Rough figures, taken from calculations and perturbed at random

* wurtzite GaN in P63mc, B on Ga's site next to Mn on Ga's site: approximate HSE06 Eb for (B(Ga)-Mn(Ga))^+1 formed from B(Ga)^0 + Mn(Ga)^+1 (isolated defects minus complex) -0.15 eV
* 4H-SiC, complex of a Sc atom occupying a Si lattice site and a Si vacancy: approximate HSE06 (remark: Sc_Si–v_Si(0) can rearrange into a lower defect; the host may rearrange around Sc_Si–v_Si(0); Sc_Si–v_Si can rearrange into a lower defect; v_Si can rearrange into a lower defect) Eb for neutral defects (isolated defects minus complex) 0.74 eV
* m-HfO2, complex of a Ti atom occupying a Hf lattice site and a Zr atom occupying a Hf lattice site: approximate HSE06 Eb for EF at the CBM (isolated defects minus complex) -0.25 eV